ML estimates for materials that may not exist:

With ML-DFT-r2SCAN, we obtain for orthorhombic Ga3Fe6Ge4B (space group Amm2, orthorhombic) a cohesive energy of 4.15 eV/atom.